Estimated by a model fitted to DFT

{"formula": "bcc potassium(110)/hexagonal indium nitride (10-10) interface", "xc": "surrogate r²SCAN+rVV10", "remark": "this method failed a lab check: work of separation", "work of separation W_sep [J m⁻²]": 1.08}
{"formula": "cubic zirconium nitride (100)/tetragonal germanium dioxide (100) interface", "xc": "surrogate r²SCAN+rVV10", "remark": "this method failed a lab check: work of separation", "work of separation W_sep [J m⁻²]": 1.96}
{"formula": "fcc aluminum(111)/cubic copper(I) iodide (100) interface", "xc": "surrogate r²SCAN+rVV10", "remark": "this method failed a lab check: work of separation", "work of separation W_sep [J m⁻²]": 0.72}
{"formula": "B2 TiTc(111)/trigonal Ho2O2Se(0001) interface", "xc": "surrogate r²SCAN+rVV10", "remark": "this method failed a lab check: work of separation", "work of separation W_sep [J m⁻²]": 2}
{"formula": "I4/m Nb5Te4(110) on R-3m Ge4As2Te7(0001)", "xc": "surrogate r²SCAN+rVV10", "remark": "this method failed a lab check: work of separation", "work of separation W_sep [J m⁻²]": 0.36}
{"formula": "cubic nickel monoaluminide (111)/monoclinic germanium disulfide (001) interface", "xc": "surrogate r²SCAN+rVV10", "remark": "this method failed a lab check: work of separation", "work of separation W_sep [J m⁻²]": 1.36}
{"formula": "P42/mnm CoGa3(100) on P63mc ZnO(10-10)", "xc": "surrogate r²SCAN+rVV10", "remark": "this method failed a lab check: work of separation", "work of separation W_sep [J m⁻²]": 1.5}
{"formula": "MAX-phase Ti2AlN(0001)/tetragonal niobium arsenide (001) interface", "xc": "surrogate r²SCAN+rVV10", "work of separation W_sep [J m⁻²]": 4.51}
{"formula": "C15 YPt2(110)/β-Ta2N(10-10) interface", "xc": "surrogate r²SCAN+rVV10", "work of separation W_sep [J m⁻²]": 3.52}
{"formula": "Heusler Co2MnSn(100)/rhombohedral barium titanate (11-20) interface", "xc": "surrogate r²SCAN+rVV10", "remark": "this method failed a lab check: work of separation", "work of separation W_sep [J m⁻²]": 1.7}
{"formula": "delafossite PtCoO2(01-12)/marcasite-type copper diselenide (101) interface", "xc": "surrogate r²SCAN+rVV10", "work of separation W_sep [J m⁻²]": 1.22}
{"formula": "Mn5Si3-type Y5Si3(10-10)/cubic Ni3Ge(110) interface", "xc": "surrogate r²SCAN+rVV10", "work of separation W_sep [J m⁻²]": 4.25}
{"formula": "hcp lutetium(10-11)/hexagonal thulium(10-11) interface", "xc": "surrogate r²SCAN+rVV10", "work of separation W_sep [J m⁻²]": 2.58}
{"formula": "tetragonal Mo5Ge3(100)/cubic strontium oxide (100) interface", "xc": "surrogate r²SCAN+rVV10", "remark": "this method failed a lab check: work of separation", "work of separation W_sep [J m⁻²]": 1.69}
{"formula": "rock-salt terbium nitride (100)/rhombohedral cadmium cyanamide (01-12) interface", "xc": "surrogate r²SCAN+rVV10", "work of separation W_sep [J m⁻²]": 1.01}
{"formula": "lithium carbonate (001) (zabuyelite structure) covered by rhenium(0001)", "xc": "surrogate r²SCAN+rVV10", "remark": "this method failed a lab check: a work of adhesion's change between two substrates", "work of separation W_sep [J m⁻²]": 0.42}
{"formula": "monoclinic lanthanum vanadate (010)/monoclinic magnesium molybdate (110) interface", "xc": "surrogate r²SCAN+rVV10", "work of separation W_sep [J m⁻²]": 0.7}
{"formula": "fcc rhodium(111)/tetragonal BaAu2O4(110) interface", "xc": "surrogate r²SCAN+rVV10", "remark": "this method failed a lab check: work of separation", "work of separation W_sep [J m⁻²]": 1.84}
{"formula": "tantalum nitride (001) (rock salt structure) covered by CuPd(110)", "xc": "surrogate r²SCAN+rVV10", "remark": "this method has passed no lab check, and failed one on pairs that react", "work of separation W_sep [J m⁻²]": 3.03}
{"formula": "N-terminated Ti3AlN(001) (antiperovskite structure) covered by Cu3Au(111)", "xc": "surrogate r²SCAN+rVV10", "remark": "this method has passed no lab check, and failed one on pairs that react", "work of separation W_sep [J m⁻²]": 2.68}
{"formula": "Pn-3m Cu2O(111) on P-3m1 MgO2H2(0001)", "xc": "surrogate r²SCAN+rVV10", "work of separation W_sep [J m⁻²]": 0.42}
{"formula": "cubic hafnium dodecaboride (110)/B2 HoMg(110) interface", "xc": "surrogate r²SCAN+rVV10", "work of separation W_sep [J m⁻²]": 4.08}
{"formula": "tetragonal PaAs2(001)/monoclinic Sr2Ru3O10(10-1) interface", "xc": "surrogate r²SCAN+rVV10", "work of separation W_sep [J m⁻²]": 3.52}
{"formula": "cubic LaPd3(100)/cubic rhodium silicide (100) interface", "xc": "surrogate r²SCAN+rVV10", "work of separation W_sep [J m⁻²]": 3.26}
{"formula": "Imm2 Cu2GeTe3(010) on R3m GeTe(11-20)", "xc": "surrogate r²SCAN+rVV10", "remark": "this method failed a lab check: work of separation", "work of separation W_sep [J m⁻²]": 0.7}
{"formula": "layered lithium niobite (0001)/columbite calcium metaniobate (100) interface", "xc": "surrogate r²SCAN+rVV10", "work of separation W_sep [J m⁻²]": 2.31}
{"formula": "rhombohedral cesium oxide (0001)/trigonal SrMg2N2(0001) interface", "xc": "surrogate r²SCAN+rVV10", "work of separation W_sep [J m⁻²]": 0.25}
{"formula": "tetragonal calcium molybdate (001)/rhombohedral lanthanum aluminate (11-20) interface", "xc": "surrogate r²SCAN+rVV10", "work of separation W_sep [J m⁻²]": 1.01}
{"formula": "cubic zirconium dodecaboride (110)/antifluorite potassium sulfide (110) interface", "xc": "surrogate r²SCAN+rVV10", "remark": "this method failed a lab check: work of separation", "work of separation W_sep [J m⁻²]": 1.61}
{"formula": "R-3m PdCoO2(0001) on R-3m KErTe2(10-14)", "xc": "surrogate r²SCAN+rVV10", "remark": "this method failed a lab check: work of separation", "work of separation W_sep [J m⁻²]": 2.26}
{"formula": "monoclinic Hf2Te(100)/hexagonal perovskite Ba5Ta4O15(0001) interface", "xc": "surrogate r²SCAN+rVV10", "remark": "this method failed a lab check: work of separation", "work of separation W_sep [J m⁻²]": 0.83}
{"formula": "MgB-terminated magnesium diboride (10−14) (aluminium diboride structure) covered by aluminum(001)", "xc": "surrogate r²SCAN+rVV10", "remark": "this method has passed no lab check, and failed one on pairs that react", "work of separation W_sep [J m⁻²]": 1.97}